Estimates for ideal, clean interfaces

ML-predicted r2SCAN+rVV10 gives P42/nmc ZrO2(101) on Pna21 ZnCl2(100) a work of separation of 0.97 J m⁻².
ML-predicted r2SCAN+rVV10 predicts that a zirconium digermanide (010) (Cmcm)/strontium uranate (01-12) (R-3m) stack (remark: this method failed a lab check: work of separation) has a work of separation of 2.23 J m⁻².
ML-predicted r2SCAN+rVV10 predicts that a ScPt(111) (Pm-3m)/ThRh3(100) (Pm-3m) stack has a work of separation of 4.2 J m⁻².
ML-predicted r2SCAN+rVV10 predicts that a Ca2PI(0001) (R-3m)/RbLuSe2(0001) (R-3m) stack has a work of separation of 0.22 J m⁻².
ML-predicted r2SCAN+rVV10 gives a platinum manganese (001) (P4/mmm)/iron diphosphide (010) (Pnnm) stack (remark: this method failed a lab check: work of separation) a work of separation of 2.93 J m⁻².
ML-predicted r2SCAN+rVV10 predicts that a terbium monotelluride (100) (Fm-3m)/palladium diarsenide (110) (Pa-3) stack has a work of separation of 1.35 J m⁻².
ML-predicted r2SCAN+rVV10 predicts that a dirhodium phosphide (100) (Fm-3m)/MgAs4(100) (P4_12_12) stack (remark: this method failed a lab check: work of separation) has a work of separation of 2.98 J m⁻².
ML-predicted r2SCAN+rVV10 predicts that Fm-3m Cu(110) on Pm-3m TmTl(111) has a work of separation of 2.51 J m⁻².
ML-predicted r2SCAN+rVV10 predicts that a Mo3Ge(111) (Pm-3n)/zirconium diselenide (0001) (P-3m1) stack (remark: this method failed a lab check: work of separation) has a work of separation of 1.64 J m⁻².
ML-predicted r2SCAN+rVV10 gives a HoRh(100) (Pm-3m)/scandium nitride (100) (Fm-3m) stack (remark: this method failed a lab check: work of separation) a work of separation of 2.24 J m⁻².
ML-predicted r2SCAN+rVV10 predicts that a nickel(111) (Fm-3m)/silver oxide (110) (Pn-3m) stack (remark: this method failed a lab check: work of separation) has a work of separation of 2.52 J m⁻².
ML-predicted r2SCAN+rVV10 gives an iridium monosilicide (101) (Pnma)/tantalum dioxide (100) (P4_2/mnm) stack a work of separation of 1.63 J m⁻².
ML-predicted r2SCAN+rVV10 gives a LaCuO3(10-14) (R-3c)/gadolinium scandate (100) (Pnma) stack (remark: this method failed a lab check: work of separation) a work of separation of 3.13 J m⁻².
ML-predicted r2SCAN+rVV10 predicts that the interface between vanadium(110) and silica(001) (α-cristobalite type) (remark: this method failed a lab check: a work of adhesion's change between two substrates) has a work of separation of 3.17 J m⁻².
ML-predicted r2SCAN+rVV10 gives Pm-3m YPd3(110) on P213 PdGa(110) a work of separation of 3.53 J m⁻².
ML-predicted r2SCAN+rVV10 gives a CaAgAs(10-10) (P-62m)/calcium chromate (100) (I4_1/amd) stack a work of separation of 0.92 J m⁻².
ML-predicted r2SCAN+rVV10 gives Fm-3m Rh2P(100) on P63mc BeO(0001)A (remark: this method failed a lab check: work of separation) a work of separation of 1.36 J m⁻².
ML-predicted r2SCAN+rVV10 predicts that a zirconium tritelluride (001) (P2_1/m)/lanthanum rhodate (001) (Pnma) stack (remark: this method failed a lab check: work of separation) has a work of separation of 0.78 J m⁻².
ML-predicted r2SCAN+rVV10 predicts that a Ca4As2O(101) (I4/mmm)/calcium fluoride (111) (Fm-3m) stack has a work of separation of 0.68 J m⁻².
ML-predicted r2SCAN+rVV10 predicts that Fm-3m Ag(110) on P4/nmm LaSF(001) (remark: this method failed a lab check: work of separation) has a work of separation of 0.95 J m⁻².
ML-predicted r2SCAN+rVV10 predicts that an YZn(100) (Pm-3m)/lanthanum oxysulfide (01-11) (P-3m1) stack (remark: this method failed a lab check: work of separation) has a work of separation of 1.27 J m⁻².
ML-predicted r2SCAN+rVV10 gives a silicon carbide (110) (F-43m)/Sr3BiN(110) (Pm-3m) stack a work of separation of 1.51 J m⁻².
ML-predicted r2SCAN+rVV10 gives a HfMo2(100) (Fd-3m)/yttrium monosilicide (001) (Cmcm) stack a work of separation of 3.35 J m⁻².
ML-predicted r2SCAN+rVV10 gives a niobium nitride (10-12) (P-6m2)/palladium(110) (Fm-3m) stack a work of separation of 4.91 J m⁻².